formula; space group; theory; result
Cs2Se3; Cmc21; ML-r2SCAN+rVV10; bulk modulus −V(∂P/∂V) 15 GPa
YZnHfCl2; I4mm; ML-DFT (r2SCAN); absorption cross section per unit volume of a small sphere in water from 400 to 700 nm 20.4 μm²/μm³